Estimated by a model fitted to DFT

* cubic Li₂Se(110) covered by pyrite-type PtAs₂(110): surrogate r2SCAN+rVV10 work of separation per unit area 0.98 J/m^2
* I4/mmm La2BiO2(101) on F-43m ZnS(110): surrogate r2SCAN+rVV10 (remark: this method failed a lab check: work of separation) work of separation per unit area 0.72 J/m^2
* orthorhombic BaGeO₃(001) covered by hexagonal Zr₃Al₃C₅(0001): surrogate r2SCAN+rVV10 (remark: this method failed a lab check: work of separation) work of separation per unit area 1.37 J/m^2
* Cu₃Au(111) on top of rhombohedral MoB2-type MoB₂(101̄4): surrogate r2SCAN+rVV10 (remark: this method has passed no lab check, and failed one on pairs that react) interface separation energy 2.89 J/m^2
* I4/mmm In(101) on Pm-3m Sr3SnO(100): surrogate r2SCAN+rVV10 work of separation per unit area 1.24 J/m^2
* rhombohedral AgScO₂(011̄2) covered by cubic SiC₂N₄(100): surrogate r2SCAN+rVV10 work of separation per unit area 0.79 J/m^2
* cubic AlP(111)A covered by orthorhombic Cu₂SnTe₃(101): surrogate r2SCAN+rVV10 (remark: this method failed a lab check: work of separation) work of separation per unit area 1.18 J/m^2
* P213 PdGa(100) on Fm-3m NaCl(100): surrogate r2SCAN+rVV10 (remark: this method failed a lab check: work of separation) work of separation per unit area 0.37 J/m^2